Crystal  Theory  Remark  Valence band step from In0.125Ga0.875As0.6875Sb0.3125 to In0.75Ga0.25As [eV]
InxGa1−xAs (x = 0.75)–In0.125Ga0.875As0.6875Sb0.3125 heterointerface, strained to InP (001)  ML-HSE06+SOC  this method failed a lab check  -0.24